Predictions of a model fitted to DFT (not calculations).

Formula & Theory & n-type Schottky barrier [eV] \\
\hline
interface between Au(111) and NaF(001) & ML-r2SCAN+rVV10 with HSE06 band edges & 5.0 \\